ML-r2SCAN+rVV10 shifted to the HSE06 gap gives Hf2Na3P5Se18 (Cc) an E_onset (direct absorption, α = 1/μm) of 2.4 eV.
ML-r2SCAN meta-GGA predicts that the (0001) surface of C2CaNiO6 (R-3) has an estimated surface gap of 2.7 eV.
ML-r2SCAN meta-GGA gives Ca3Cu2Zn (P-3m1) a spectral extent of optical hyperbolicity of 0.00 eV.
ML-r2SCAN with HSE06 band edges gives the Al(Sn) defect in O4SnTi (I41md) (in the growth that favours it most) (remark: further charges may be stable) a ΔEf(q = 0) with the Fermi energy at the VBM of 1.6 eV.